Estimated by a model fitted to DFT

Calculations on AgGaS2(110) [I-42d] deposited on GaP(110) [F-43m] with ML-estimated r2SCAN+rVV10 yield a work of separation of 0.86 J/m². With ML-estimated r2SCAN+rVV10, we obtain for C2/c BiVO4(010) on I23 Bi12GeO20(100) a work of separation of 0.79 J/m². With ML-estimated r2SCAN+rVV10, we obtain for P-3m1 Co2AlSi2(0001) on Im-3m K(111) a work of separation of 1.14 J/m². With ML-estimated r2SCAN+rVV10, we obtain for P3221 SiO2(10-11) on P4/nmm Ba2OTe(001) a work of separation of 1.26 J/m².